Estimated by a model fitted to DFT

diamond cubic Si (space group Fd-3m), interstitial Cl next to interstitial Mn by ML-estimated HSE06 → binding energy when E_F lies at mid-gap 0.6 eV
monoclinic HfO2, nearest-neighbor pair of a vacancy on the Hf site and a Hf_O substitution by ML-predicted HSE06 → defect-pair binding energy for Hf_O(+6) + v_Hf(-4) → Hf_O–v_Hf(+2) 7.8 eV
wurtzite GaN, Hf_Ga-In_Ga pair by ML-HSE06 → binding energy (positive if they attract) (Hf_Ga(+1) + In_Ga(0) → Hf_Ga–In_Ga(+1)) 0.02 eV
sapphire (Al2O3), W on Al's site next to interstitial C by ML-predicted HSE06 → association energy for W_Al(+1) + C_i(0) → W_Al–C_i(+1) 1.62 eV